# Predictions of a model fitted to DFT (not simulated directly)

ML-r²SCAN+rVV10 predicts that Ga1 Ir1 Sr2 (R3m) has a real part of the relative permittivity at 633 nm of -0.7.

ML-DFT (r2SCAN) predicts that Al2 Sn3 Sr2 (C2/m) has a real part of the relative permittivity at 633 nm of 9.5.

ML-DFT (r2SCAN) predicts that Ga1 Nb1 Pd2 (P4/mmm) has a real part of the relative permittivity at 633 nm of -4.6.

ML-DFT (r2SCAN) predicts that Zr3Ag (P63/mmc) has a real part of the relative permittivity at 633 nm of -6.7.

ML-DFT (r2SCAN) gives Ir1 Pd3 (P4/nmm) a real part of the relative permittivity at 633 nm of -24.4.

ML-DFT (r2SCAN) gives La1 Pd4 Sn4 Sr1 (P2/m) a real part of the relative permittivity at 633 nm of -5.3.

ML-DFT (r2SCAN) gives PtVNiCu (P4mm) a real part of the relative permittivity at 633 nm of -3.7.

ML-DFT (r2SCAN) gives YSr3Os (Pmmm) a real part of the relative permittivity at 633 nm of -2.0.

ML-DFT (r2SCAN) gives ZrCoSi (P4/nmm) a real part of the relative permittivity at 633 nm of 1.2.

ML-DFT (r2SCAN) gives Al9 Ir4 Sc11 (Cmmm) a real part of the relative permittivity at 633 nm of 0.3.

ML-DFT (r2SCAN) predicts that Ca1 Cu3 (P6<sub>3</sub>/mmc) has a real part of the relative permittivity at 633 nm of -10.4.

ML-DFT (r2SCAN) gives ScAsAlSi (Cmc21) a real part of the relative permittivity at 633 nm of 5.8.

ML-DFT (r2SCAN) predicts that Co3 Ga2 V3 (R3m) has a real part of the relative permittivity at 633 nm of 14.9.

ML-DFT (r2SCAN) predicts that N2 Ni1 Zr2 (I4/mmm) has a real part of the relative permittivity at 633 nm of 2.9.

ML-DFT (r2SCAN) gives Ag6 La3 O8 Pd3 (P4/mmm) a real part of the relative permittivity at 633 nm of 6.3.

ML-DFT (r2SCAN) predicts that Al9 Mg2 Sr1 (R-3m) has a real part of the relative permittivity at 633 nm of -26.6.